Estimates for ideal, clean interfaces

- Pd(111) on Al2SiO5(101): estimated r2SCAN+rVV10 (remark: this method failed a lab check: a work of adhesion's change between two substrates) separation work 0.9 J m⁻²
- Pm-3m SmRh(100) on I4/mmm Gd2BiO2(101): estimated r2SCAN+rVV10 ideal work of separation (W_sep) 2.11 J m⁻²
- P-Ti3AlC(100)/orthorhombic SiSe2(010) interface: estimated r2SCAN+rVV10 (remark: this method failed a lab check: work of separation) ideal work of separation (W_sep) 2.15 J m⁻²
- wurtzite-stannite Cu2MgSiS4(010)/monoclinic TaON(111) interface: estimated r2SCAN+rVV10 ideal work of separation (W_sep) 0.86 J m⁻²